# Machine-learning estimates for materials that may not exist (not first-principles results)

Os3GeO8 in I-42m was studied in ML-DFT (r2SCAN), where its isotropic average of the lattice thermal conductivity tensor at 300 K without isotopic disorder (phonon Boltzmann equation, r2SCAN meta-GGA) equals 22.3 W/(m·K).